Estimates for ideal, clean interfaces

Ta (110) grown on NbSe$_{3}$ (10-1) by ML-predicted r2SCAN+rVV10 -> work per unit area to separate the interface into two free surfaces 2.4 J/m2
Fd-3m Ti2C(100) on Fm-3m Ir(100) by ML-predicted r2SCAN+rVV10 -> work per unit area to separate the interface into two free surfaces 5.3 J/m2
Be (0001) on an Y-terminated YB$_{2}$ (11−21) substrate by ML-predicted r2SCAN+rVV10 (remark: this method has passed no lab check, and failed one on pairs that react) -> reversible work per unit area to separate the interface into two free surfaces 1.7 J/m2
PbS (100) grown on MgGeAs$_{2}$ (110) by ML-predicted r2SCAN+rVV10 -> work per unit area to separate the interface into two free surfaces 0.7 J/m2
TiSi$_{2}$ (111) (Fddd) grown on Ru (10-10) by ML-predicted r2SCAN+rVV10 -> work per unit area to separate the interface into two free surfaces 4.7 J/m2
Hf (0001) grown on TiS$_{2}$ (0001) by ML-predicted r2SCAN+rVV10 (remark: this method failed a lab check: work of separation) -> work per unit area to separate the interface into two free surfaces 3.2 J/m2
Au (001) on an YPO$_{4}$ (100) substrate by ML-predicted r2SCAN+rVV10 (remark: this method failed a lab check: a work of adhesion's change between two substrates) -> reversible work per unit area to separate the interface into two free surfaces 0.7 J/m2
R-3m RbTmO2(0001) on Fd-3m ZnAl2O4(111) by ML-predicted r2SCAN+rVV10 -> work per unit area to separate the interface into two free surfaces 1.5 J/m2
Pbcn W2C(101) on Fm-3m Co(110) by ML-predicted r2SCAN+rVV10 -> work per unit area to separate the interface into two free surfaces 5 J/m2
Ru$_{2}$Si (001) grown on Ac (111) by ML-predicted r2SCAN+rVV10 -> work per unit area to separate the interface into two free surfaces 3.3 J/m2
HoHg (111) grown on BaZnO$_{2}$ (10-10) by ML-predicted r2SCAN+rVV10 (remark: this method failed a lab check: work of separation) -> work per unit area to separate the interface into two free surfaces 2.9 J/m2
Fm-3m SnF3(110) on I4/mmm La2O2Te(103) by ML-predicted r2SCAN+rVV10 -> work per unit area to separate the interface into two free surfaces 0.7 J/m2
Y$_{2}$BiO$_{2}$ (103) grown on TiRu (111) by ML-predicted r2SCAN+rVV10 -> work per unit area to separate the interface into two free surfaces 2.4 J/m2
TiN (100) grown on TiRe (110) by ML-predicted r2SCAN+rVV10 -> work per unit area to separate the interface into two free surfaces 3 J/m2
P-3m1 Ta2C(01-11) on I4/mmm Y2BiO2(101) by ML-predicted r2SCAN+rVV10 -> work per unit area to separate the interface into two free surfaces 1.6 J/m2
P4/mmm PdHg(101) on Pnma Ca2Ge(100) by ML-predicted r2SCAN+rVV10 (remark: this method failed a lab check: work of separation) -> work per unit area to separate the interface into two free surfaces 1.4 J/m2
Pt$_{2}$Si$_{3}$ (10-10) grown on Bi$_{2}$O$_{2}$S (110) by ML-predicted r2SCAN+rVV10 (remark: this method failed a lab check: work of separation) -> work per unit area to separate the interface into two free surfaces 1.3 J/m2
NbRuSb (100) grown on ZnAl$_{2}$Te$_{4}$ (100) by ML-predicted r2SCAN+rVV10 -> work per unit area to separate the interface into two free surfaces 1.2 J/m2
Os(0001) on S-ended Ti2SC(0001) (211 MAX structure) by ML-predicted r2SCAN+rVV10 (remark: this method has passed no lab check, and failed one on pairs that react) -> reversible work per unit area to separate the interface into two free surfaces 2.5 J/m2
Hf$_{3}$Al$_{3}$C$_{5}$ (0001) grown on In (110) by ML-predicted r2SCAN+rVV10 -> work per unit area to separate the interface into two free surfaces 1.9 J/m2
V$_{3}$B$_{4}$ (110) grown on Ca$_{4}$As$_{2}$O (001) by ML-predicted r2SCAN+rVV10 (remark: this method failed a lab check: work of separation) -> work per unit area to separate the interface into two free surfaces 1.4 J/m2
TaNi$_{2}$ (112) grown on Pm (0001) by ML-predicted r2SCAN+rVV10 -> work per unit area to separate the interface into two free surfaces 3.7 J/m2
TmAu (111) grown on MnTe (10-12) by ML-predicted r2SCAN+rVV10 (remark: this method failed a lab check: work of separation) -> work per unit area to separate the interface into two free surfaces 1.6 J/m2
Ti$_{6}$Ge$_{5}$ (010) grown on TaGe$_{2}$ (10-11) by ML-predicted r2SCAN+rVV10 -> work per unit area to separate the interface into two free surfaces 3.2 J/m2
LaMg (111) grown on Ba$_{2}$ZnAs$_{2}$ (010) by ML-predicted r2SCAN+rVV10 (remark: this method failed a lab check: work of separation) -> work per unit area to separate the interface into two free surfaces 1 J/m2
Ni$_{3}$C (01-12) grown on PdCoO$_{2}$ (0001) by ML-predicted r2SCAN+rVV10 -> work per unit area to separate the interface into two free surfaces 4.4 J/m2
tetragonal BaTiO$_{3}$ (110) grown on SrTiO$_{3}$ (110) by ML-predicted r2SCAN+rVV10 -> work per unit area to separate the interface into two free surfaces 3 J/m2
LaH$_{2}$ (111) grown on TlBiS$_{2}$ (0001) by ML-predicted r2SCAN+rVV10 (remark: this method failed a lab check: work of separation) -> work per unit area to separate the interface into two free surfaces 0.7 J/m2
LaPb$_{3}$ (111) grown on Ni$_{2}$In$_{3}$ (0001) by ML-predicted r2SCAN+rVV10 -> work per unit area to separate the interface into two free surfaces 1.4 J/m2
Pmmn Cu3Al(001) on I4/mmm TiAl3(101) by ML-predicted r2SCAN+rVV10 -> work per unit area to separate the interface into two free surfaces 3.1 J/m2
YZn (100) grown on PbS (100) by ML-predicted r2SCAN+rVV10 (remark: this method failed a lab check: work of separation) -> work per unit area to separate the interface into two free surfaces 2.7 J/m2
Na (110) on a WSi$_{2}$ (001) substrate by ML-predicted r2SCAN+rVV10 (remark: this method has passed no lab check, and failed one on pairs that react) -> reversible work per unit area to separate the interface into two free surfaces 1.5 J/m2